Surrogate-model predictions

Q: What does ML-estimated HSE06 give for the Nb_Hf-F_i pair in monoclinic HfO2 (remark: shallow levels aren't counted)?
A: The energy of the +1/0 transition above the valence band top is 0.9 eV.